- Ga₂VPO₈ in R3̄m: ML-r2SCAN heat of formation -2.17 eV per atom
- Sr₂YCu₃Ga₄ intermetallic in P4̄m2: ML-r2SCAN plasma frequency 4.11 eV
- sodium nickel oxide Na₂NiO₂ in Immm: ML-r²SCAN+U+rVV10 shear modulus G 35.4 GPa
- Hf₂Y₂O₅Se₂ in I4/mmm, Ni_Hf defect: ML-DD-RSH-CAM (remark: further charges may be stable) (+/0) charge transition level above the VBM 0.01 eV
- yttrium titanium oxide Y₅Ti₂O₁₂ in C2, yttrium diffusion via vacancies, ion charge: 3, path: the easiest: ML-r²SCAN+U on a learned potential's paths migration energy 2.39 eV
- ScIn₃/AlGaN₂ (0001̄) contact: ML-r²SCAN with HSE06 band edges (remark: this method failed a lab check) Ec − EF at the interface 1.46 eV
- amorphous Si88Al12 oxynitride with 30% N: ML-r2SCAN (remark: a learned potential made the glass) estimated band gap (tail states included) 3.90 eV
- Pt12Si5 in I4/m, (110) surface: ML-r2SCAN work function 5.10 eV
- MgSrP₂O₇ in P2₁/c: ML-r2SCAN electron effective mass m* 0.50 m0
- rhombohedral LiRhO₂ (0001)/hexagonal InN (112̄0): ML-r²SCAN+rVV10 (remark: this method failed a lab check) ideal work of separation 1.19 J m⁻²
- NiAl (110)/Sb₂Te₃ monolayer junction: ML-r²SCAN+rVV10 rigid work of separation 1.02 J m⁻²
- hexagonal MoS₂ (0001)/hexagonal GaN (112̄0): ML-r²SCAN+rVV10 (remark: this method failed a lab check) ideal work of separation 0.40 J m⁻²